ML estimates for materials that may not exist (not first-principles results):

Rb6Zr2Nb2In2O13 in No. 14 was studied in ML-r2SCAN, where its total integrated IR intensity equals 21917 km/mol.

Within ML-r²SCAN+rVV10, the (101) surface of PaTcBr8 in No. 141 is found to have a predicted energy gap at the surface of 0.7 eV.

Within ML-r²SCAN+rVV10 shifted to the HSE06 gap, C5H3ClOS in No. 14 is found to have a direct-transition absorption onset at α = 1 × 10⁴ cm⁻¹ of 3.5 eV.

AgLaO2 in No. 194 was studied in ML-r2SCAN, where its ν of the strongest IR band equals 255 cm-1.